{"compound": "CaPrRh4P4 (110)", "space_group": "Cmc21, #36", "method": "ML-r2SCAN meta-GGA", "surface energy [J/m²]": 1.21}
{"compound": "Rb3YAc2S6 (001)", "space_group": "C2/m, #12", "method": "ML-r2SCAN+rVV10", "surface energy [J/m²]": 0.54}
{"compound": "Ba2LaGaS5 (010)", "space_group": "Cmc21, #36", "method": "ML-r2SCAN+rVV10", "surface energy [J/m²]": 0.59}
{"compound": "Tb2Sc2Ga (114)", "space_group": "Immm, #71", "method": "ML-r2SCAN meta-GGA", "surface energy [J/m²]": 1.16}
{"compound": "CsPtGe", "space_group": "P213", "system": "(100) surface", "method": "ML-r2SCAN meta-GGA", "surface energy [J/m²]": 0.35}
{"compound": "Sc2WRe3 (10-11)", "space_group": "P63/mmc, #194", "method": "ML-r2SCAN meta-GGA", "surface energy [J/m²]": 2.90}
{"compound": "CrNb4Se8 (0001)", "space_group": "P63/mmc, #194", "method": "ML-r2SCAN+rVV10", "surface energy [J/m²]": 0.69}
{"compound": "Co3AuGa4 (112)", "space_group": "Pmmm, #47", "method": "ML-r2SCAN meta-GGA", "surface energy [J/m²]": 1.07}
{"compound": "P2TeOS", "space_group": "P21/m", "system": "(001) surface", "method": "ML-r2SCAN+rVV10", "surface energy [J/m²]": 0.16}
{"compound": "Ca3TaSb8 (100)", "space_group": "C2, #5", "method": "ML-r2SCAN meta-GGA", "surface energy [J/m²]": 0.42}
{"compound": "Rb2KAt3 (0001)", "space_group": "P-3m1, #164", "method": "ML-r2SCAN meta-GGA", "surface energy [J/m²]": 0.13}
{"compound": "Dy3Y6Er18S32 (111)", "space_group": "Fm-3m, #225", "method": "ML-optB86b-vdW", "surface energy [J/m²]": 0.96}
{"compound": "SrGaAlS4 (101)", "space_group": "P4/nbm, #125", "method": "ML-r2SCAN meta-GGA", "surface energy [J/m²]": 0.46}
{"compound": "AlNbPtO6 (111)", "space_group": "Cc, #9", "method": "ML-r2SCAN meta-GGA", "surface energy [J/m²]": 1.48}
{"compound": "FeRh4Ir (100)", "space_group": "Pmmm, #47", "method": "ML-RPBE", "surface energy [J/m²]": 2.03}
{"compound": "Mg3Al2 (001)", "space_group": "Cmmm, #65", "method": "ML-r2SCAN meta-GGA", "surface energy [J/m²]": 0.77}
{"compound": "double perovskite Sr2LuNbO6 (100)", "method": "ML-r2SCAN meta-GGA", "surface energy [J/m²]": 1.26}
{"compound": "Li13Se2 (11-2)", "space_group": "P-1, #2", "method": "ML-r2SCAN meta-GGA", "surface energy [J/m²]": 0.44}
{"compound": "CaSO3", "space_group": "P21", "system": "(100) surface", "method": "ML-r2SCAN meta-GGA", "surface energy [J/m²]": 0.37}
{"compound": "Rh4Ga3Ge (001)", "space_group": "P4/mmm, #123", "method": "ML-r2SCAN meta-GGA", "surface energy [J/m²]": 1.01}
{"compound": "Ca6Mg5Ga (051)", "space_group": "Immm, #71", "method": "ML-r2SCAN meta-GGA", "surface energy [J/m²]": 0.67}
{"compound": "Li2HfTeO6 (011)", "space_group": "Pnn2, #34", "method": "ML-r2SCAN+rVV10", "surface energy [J/m²]": 1.40}
{"compound": "MoSiPr (150)", "space_group": "Cmcm, #63", "method": "ML-r2SCAN meta-GGA", "surface energy [J/m²]": 1.42}
{"compound": "LaCdSn (11-20)", "space_group": "P63/mmc, #194", "method": "ML-r2SCAN meta-GGA", "surface energy [J/m²]": 0.91}
{"compound": "NbInTe2AsS2 (115)", "space_group": "Cc, #9", "method": "ML-r2SCAN+rVV10", "surface energy [J/m²]": 0.36}
{"compound": "Tl2MgCl4 (010)", "space_group": "Pbam, #55", "method": "ML-r2SCAN meta-GGA", "surface energy [J/m²]": 0.14}
{"compound": "Ti3AgN (110)", "space_group": "Pm-3m, #221", "method": "ML-r2SCAN meta-GGA", "surface energy [J/m²]": 2.46}
{"compound": "Ba3OSe2", "space_group": "C2/c", "system": "(101) surface", "method": "ML-r2SCAN meta-GGA", "surface energy [J/m²]": 0.36}
{"compound": "LaPtZn4 (412)", "space_group": "Pmma, #51", "method": "ML-r2SCAN meta-GGA", "surface energy [J/m²]": 1.14}
{"compound": "GeAs2Se4", "space_group": "R-3m", "system": "(10-14) surface", "method": "ML-r2SCAN meta-GGA", "surface energy [J/m²]": 0.17}
{"compound": "AlGeS (01-13)", "space_group": "P-3m1, #164", "method": "ML-r2SCAN+rVV10", "surface energy [J/m²]": 0.86}
{"compound": "YPb5 (01-11)", "space_group": "P-3m1, #164", "method": "ML-r2SCAN meta-GGA", "surface energy [J/m²]": 0.38}